Values estimated by a neural network

At the ML-r2SCAN+U level, Ba27Mn4SnO32 [Cmmm] shows a bulk elastic modulus of 74 GPa.
At the ML-DFT (r2SCAN) level, a single tungsten impurity atom in fcc copper shows a solution energy relative to the elemental solute of 2.6 eV.
At the ML-r2SCAN with HSE06 band edges level, Ni2P on Si(110) (remark: this method failed a lab check) shows a Schottky barrier height for electrons of 0.5 eV.
According to ML-DFT (r2SCAN), the crystalline Ti3TaC4/amorphous HfSiO4 interface (remark: a learned potential made the glass) has an unrelaxed work of adhesion of 1.0 J/m^2.